Output of a DFT surrogate for known or invented materials (not simulated directly)

Crystal & Functional & Remark & Result \\
\hline
PbZr0.75Sn0.25O3/SrZrO3 on BiInO3(001) & an ML model of a dielectric-dependent hybrid + SOC & this method failed a lab check & VBO (PbZr$_{0.75}$Sn$_{0.25}$O$_{3}$ − SrZrO$_{3}$) 1.1 eV \\
SrxPb1−xTiO3 (x = 0.5)–BiAlxSc1−xO3 (x = 0.25) heterointerface grown on La0.5Bi0.5In0.5Y0.5O3(001) & an ML model of a dielectric-dependent hybrid + SOC & this method failed a lab check & VBO (Sr$_{0.5}$Pb$_{0.5}$TiO$_{3}$ − BiAl$_{0.25}$Sc$_{0.75}$O$_{3}$) 0.2 eV \\
CaSnO3/BaZr0.25Ti0.75O3 on NdScO3(001) & an ML model of a dielectric-dependent hybrid + SOC & this method failed a lab check & VBO (CaSnO$_{3}$ − BaZr$_{0.25}$Ti$_{0.75}$O$_{3}$) -0.8 eV \\
interface of β-Al$_{1.25}$Ga$_{0.75}$O$_{3}$ with β-Al$_{0.75}$In$_{0.25}$GaO$_{3}$, (010) orientation, at the in-plane lattice constant of β-Ga$_{2}$O$_{3}$ & an ML model of a dielectric-dependent hybrid + SOC & this method failed a lab check & VBO (β-Al$_{1.25}$Ga$_{0.75}$O$_{3}$ − β-Al$_{0.75}$In$_{0.25}$GaO$_{3}$) -0.1 eV \\
BaTiO3/K0.5Ag0.5Nb0.25Sb0.75O3 on Ba0.5Sr0.5Hf0.75Ti0.25O3(001) & an ML model of a dielectric-dependent hybrid + SOC & this method failed a lab check & VBO (BaTiO$_{3}$ − K$_{0.5}$Ag$_{0.5}$Nb$_{0.25}$Sb$_{0.75}$O$_{3}$) 0.2 eV \\
interface of lead hafnate with Ba$_{0.5}$Sr$_{0.5}$HfO$_{3}$, (001) orientation, at the in-plane lattice constant of KTaO$_{3}$ & an ML model of a dielectric-dependent hybrid + SOC & this method failed a lab check & VBO (PbHfO$_{3}$ − Ba$_{0.5}$Sr$_{0.5}$HfO$_{3}$) 1.1 eV \\
interface of Ba$_{0.5}$Pb$_{0.5}$Sn$_{0.5}$Ti$_{0.5}$O$_{3}$ with BaSn$_{0.5}$Ti$_{0.5}$O$_{3}$, (001) orientation, at the in-plane lattice constant of KNbO$_{3}$ & an ML model of a dielectric-dependent hybrid + SOC & this method failed a lab check & VBO (Ba$_{0.5}$Pb$_{0.5}$Sn$_{0.5}$Ti$_{0.5}$O$_{3}$ − BaSn$_{0.5}$Ti$_{0.5}$O$_{3}$) 0.6 eV \\
interface of strontium titanate with Ba$_{0.5}$Pb$_{0.5}$TiO$_{3}$, (001) orientation, at the in-plane lattice constant of KTaO$_{3}$ & an ML model of a dielectric-dependent hybrid + SOC & this method failed a lab check & VBO (SrTiO$_{3}$ − Ba$_{0.5}$Pb$_{0.5}$TiO$_{3}$) -0.6 eV \\
interface of Sr$_{0.5}$Ca$_{0.5}$Hf$_{0.5}$Sn$_{0.5}$O$_{3}$ with strontium titanate, (001) orientation, at the in-plane lattice constant of LaScO$_{3}$ & an ML model of a dielectric-dependent hybrid + SOC & this method failed a lab check & VBO (Sr$_{0.5}$Ca$_{0.5}$Hf$_{0.5}$Sn$_{0.5}$O$_{3}$ − SrTiO$_{3}$) -1.0 eV \\
KNbO3/PbHf0.75Ti0.25O3 on KNbO3(001) & an ML model of a dielectric-dependent hybrid + SOC & this method failed a lab check & VBO (KNbO$_{3}$ − PbHf$_{0.75}$Ti$_{0.25}$O$_{3}$) -0.8 eV \\
interface of β-Al$_{0.75}$In$_{0.25}$GaO$_{3}$ with β-Al$_{1.25}$Ga$_{0.75}$O$_{3}$, (001) orientation, at the in-plane lattice constant of β-Ga$_{2}$O$_{3}$ & an ML model of a dielectric-dependent hybrid + SOC & this method failed a lab check & VBO (β-Al$_{0.75}$In$_{0.25}$GaO$_{3}$ − β-Al$_{1.25}$Ga$_{0.75}$O$_{3}$) 0.2 eV \\
interface of Ba$_{0.5}$Pb$_{0.5}$TiO$_{3}$ with barium stannate, (001) orientation, at the in-plane lattice constant of Ba$_{0.5}$Ca$_{0.5}$Hf$_{0.75}$Ge$_{0.25}$O$_{3}$ & an ML model of a dielectric-dependent hybrid + SOC & this method failed a lab check & VBO (Ba$_{0.5}$Pb$_{0.5}$TiO$_{3}$ − BaSnO$_{3}$) 1.4 eV \\